Estimated by a model fitted to DFT

cubic MgPd(110) on a palmierite-type Sr3V2O8(01-12) substrate; ML-r²SCAN+rVV10 (remark: this method failed a lab check: work of separation); work of separation: 0.89 J m⁻²
Cmc21 Ge2ON2(110) on P2/c Lu2WO6(100); ML-r²SCAN+rVV10; work of separation: 1.63 J m⁻²
orthorhombic Pd7Se4(100) on an orthorhombic Ni3B(001) substrate; ML-r²SCAN+rVV10; work of separation: 3.49 J m⁻²
P63/mmc Na3Sb(0001) on Pnma BeAl2O4(100); ML-r²SCAN+rVV10; work of separation: 1.69 J m⁻²
orthorhombic PtGe2(110) on a cubic LaCd(100) substrate; ML-r²SCAN+rVV10; work of separation: 3.02 J m⁻²
R-3c NdAlO3(01-12) on Pm-3m K3OI(100); ML-r²SCAN+rVV10; work of separation: 1.84 J m⁻²
hexagonal Hf(10-11) on a hexagonal InN(10-10) substrate; ML-r²SCAN+rVV10 (remark: this method failed a lab check: work of separation); work of separation: 3.92 J m⁻²
C15 YPt2(111) on a cubic ZnS(110) substrate; ML-r²SCAN+rVV10 (remark: this method failed a lab check: work of separation); work of separation: 1.85 J m⁻²
P63/mmc Tm(0001) on Pa-3 PdSb2(110); ML-r²SCAN+rVV10; work of separation: 3.11 J m⁻²
rock-salt MgO(100) on a cubic Ca3SnO(100) substrate; ML-r²SCAN+rVV10; work of separation: 0.44 J m⁻²
Cmcm NbB(010) on P-31c Ti6O(10-10); ML-r²SCAN+rVV10; work of separation: 4.39 J m⁻²
Pa-3 PdSb2(100) on Pm-3n Cr3Si(100); ML-r²SCAN+rVV10; work of separation: 2.6 J m⁻²
Fd-3m Ge(111) on P-421m BaS3(100); ML-r²SCAN+rVV10; work of separation: 1.2 J m⁻²
monoclinic HfZrO4(102) [ferroelectric hafnia (210)] on a tetragonal Zr3GeO8(101) substrate; ML-r²SCAN+rVV10; work of separation: 3.03 J m⁻²
Al(001) on Ti-ended Ti2SnC(0001) (211 MAX structure); ML-r²SCAN+rVV10 (remark: this method has passed no lab check, and failed one on pairs that react); work of separation: 3.99 J m⁻²
fluorite-type NiSi2(111) on a hexagonal Ta3AlC2(0001) substrate; ML-r²SCAN+rVV10; work of separation: 3.86 J m⁻²
tetragonal Ta4N5(001) on a pyrochlore Gd2Ti2O7(100) substrate; ML-r²SCAN+rVV10 (remark: this method failed a lab check: work of separation); work of separation: 2.04 J m⁻²
rutile IrO2(100) on an orthorhombic Ge2ON2(110) substrate; ML-r²SCAN+rVV10 (remark: this method failed a lab check: work of separation); work of separation: 1.81 J m⁻²
tetragonal CdGeAs2(100) on a tetragonal AgAlS2(101) substrate; ML-r²SCAN+rVV10; work of separation: 0.71 J m⁻²
Pm-3n Nb3Te(111) on P-3m1 CaMg2As2(0001); ML-r²SCAN+rVV10 (remark: this method failed a lab check: work of separation); work of separation: 2.25 J m⁻²
C15 MgCu2(111) on a rhombohedral RbNdSe2(10-14) substrate; ML-r²SCAN+rVV10 (remark: this method failed a lab check: work of separation); work of separation: 1.02 J m⁻²
MoSi2-type TaNi2(001) on a tetragonal TiAlN2(001) [rock salt (100)] substrate; ML-r²SCAN+rVV10; work of separation: 3.33 J m⁻²
cubic SrMg(100) on a hexagonal Hf(0001) substrate; ML-r²SCAN+rVV10; work of separation: 2.13 J m⁻²
pyrochlore Bi2Ir2O7(111) on a trigonal Er2O2Se(0001) substrate; ML-r²SCAN+rVV10 (remark: this method failed a lab check: work of separation); work of separation: 2.2 J m⁻²
Sb(0001) bonded to ZrSiO4(101) (zircon type); ML-r²SCAN+rVV10 (remark: this method failed a lab check: a work of adhesion's change between two substrates); work of separation: 0.42 J m⁻²
cubic V3Sn(100) on a rhombohedral LiPb(10-11) substrate; ML-r²SCAN+rVV10; work of separation: 2.14 J m⁻²
Pu2C3-type Y2C3(100) on a cubic ScS(100) substrate; ML-r²SCAN+rVV10; work of separation: 1.24 J m⁻²
Pm-3m TaIr3(100) on C2/m As2Te3(001); ML-r²SCAN+rVV10 (remark: this method failed a lab check: work of separation); work of separation: 3.29 J m⁻²
rhombohedral YI3(0001) on a tetragonal Ba4Sb2O(001) substrate; ML-r²SCAN+rVV10; work of separation: 0.23 J m⁻²
hexagonal Pd2Ge(11-21) on a tetragonal Y2BiO2(101) substrate; ML-r²SCAN+rVV10; work of separation: 1.4 J m⁻²
tetragonal Bi2O2Se(101) on a rhombohedral Bi2Te3(0001) substrate; ML-r²SCAN+rVV10; work of separation: 0.32 J m⁻²
tetragonal Nb4N5(001) on an orthorhombic Ag2BaSnS4(001) substrate; ML-r²SCAN+rVV10 (remark: this method failed a lab check: work of separation); work of separation: 0.96 J m⁻²